Machine-learning estimates, not calculations

Li(110) on IrO2(110) (rutile structure) by ML-predicted r²SCAN+rVV10 (remark: this method has passed no lab check, and failed one on pairs that react) → ideal work of separation 3.5 J/m²
F-43m NiMnSb(111) on F-43m GaAs(111)B by ML-predicted r²SCAN+rVV10 (remark: this method failed a lab check: work of separation) → ideal work of separation 2.4 J/m²